Ga2SnS [I-42d], evaluated at temperature T = 300 K by ML-r²SCAN+rVV10 => wave-like tunneling share of κL in percent 2
Ga4Co5 [Cmmm] by ML-r2SCAN => spectral reflectance R(λ) at 450 nm 44 %
Ca2BiAl11O20 [Cm] by ML-r2SCAN => estimated Eg^dir (with SOC) 3.9 eV
La3BiO3 [C2/m] by ML-r²SCAN shifted to the HSE06 gap + spin-orbit coupling => estimated absorption onset energy minus bandgap 0.20 eV